Calculated results with some random noise added

Formula & Space group & Case & Functional & Remark & Result \\
\hline
4H-SiC & P63mc & P on C's site next to a vacancy of C & approximate HSE06 & - & binding energy E$_{b}$ ((P$_\text{C}$–V$_\text{C}$)[-] formed from P$_\text{C}$[+] + V$_\text{C}$[2-], positive means attraction) 1.85 eV \\
diamond cubic Si & Fd-3m & Sn on Si's site next to Sn on Si's site & approximate HSE06 & - & binding energy E$_{b}$ ((Sn$_\text{Si}$–Sn$_\text{Si}$)[0] formed from Sn$_\text{Si}$[0] + Sn$_\text{Si}$[0], positive means attraction) -0.31 eV \\
alpha-Al$_{2}$O$_{3}$ & - & Y$_\text{Al}$–Cl$_\text{O}$ center & approximate HSE06 & the host may rearrange around Cl_O–Y_Al(-1); the host may rearrange around Cl_O(-1) & binding energy E$_{b}$ ((Cl$_\text{O}$–Y$_\text{Al}$)[-] formed from Cl$_\text{O}$[-] + Y$_\text{Al}$[0], positive means attraction) -0.37 eV \\
monoclinic HfO2 & P21/c & Mg on Hf's site next to interstitial H & approximate HSE06 & the host may rearrange around Mg_Hf–H_i(+1); the host may rearrange around Mg_Hf(+2) & binding energy E$_{b}$ (Fermi level at the host's own trapped hole's level, positive means attraction) -0.06 eV \\
low quartz (SiO$_{2}$) & - & S$_\text{O}$–C$_\text{O}$ center & approximate HSE06 & - & binding energy E$_{b}$ ((C$_\text{O}$–S$_\text{O}$)[+] formed from C$_\text{O}$[+] + S$_\text{O}$[0], positive means attraction) 2.31 eV \\
wurtzite GaN & - & P$_\text{N}$–C$_\text{Ga}$ center & approximate HSE06 & C_Ga–P_N(+1) can rearrange into a lower defect; C_Ga–P_N can rearrange into a lower defect & binding energy E$_{b}$ ((C$_\text{Ga}$–P$_\text{N}$)[+] formed from C$_\text{Ga}$[+] + P$_\text{N}$[0], positive means attraction) 1.69 eV \\
monoclinic ZrO$_{2}$ & - & Ga$_\text{Zr}$–Cl$_\text{O}$ center & approximate HSE06 & - & binding energy E$_{b}$ ((Cl$_\text{O}$–Ga$_\text{Zr}$)[2-] formed from Cl$_\text{O}$[-] + Ga$_\text{Zr}$[-], positive means attraction) 1.52 eV \\
wurtzite ZnO & P6$_{3}$mc & V$_\text{Zn}$–In$_\text{Zn}$ center & approximate HSE06 & - & binding energy E$_{b}$ ((In$_\text{Zn}$–V$_\text{Zn}$)[+] formed from In$_\text{Zn}$[+] + V$_\text{Zn}$[0], positive means attraction) 0.3 eV \\